Predictions of a model fitted to DFT (not first-principles results)

BaSiN₂ (P2₁/c), point defect C_N by ML-HSE06 (remark: further charges may be stable) => ε(0/+) − Ev 0.4 eV
Zn₈Te₇S (F4̄3m), point defect Sᵢ by ML-HSE06 (remark: further charges may be stable) => ε(0/+) − Ev 0.0 eV
Rb₂Te₃ (P4̄2m), point defect O_Te by ML-r²SCAN+rVV10 with HSE06 band edges (remark: further charges may be stable) => ε(0/+) − Ev 0.3 eV
C10H8N2O4 (P21), O on N's site by ML-HSE06 (remark: further charges may be stable) => ε(0/+) − Ev 1.3 eV
W2SeS3 (Pm), F on Se's site by ML-r²SCAN+rVV10 with HSE06 band edges (remark: further charges may be stable) => ε(0/+) − Ev 0.8 eV
RhPSe (P2₁3), point defect I_Se by ML-r²SCAN with HSE06 band edges (remark: further charges may be stable) => ε(0/+) − Ev 1.8 eV
Gd₂ReO₅ (P4/n), point defect N_O by ML-r²SCAN with HSE06 band edges (remark: further charges may be stable) => ε(0/+) − Ev 0.8 eV
Y₅InN₆ (C2/m), point defect O_N by ML-HSE06 (remark: further charges may be stable) => ε(0/+) − Ev 1.7 eV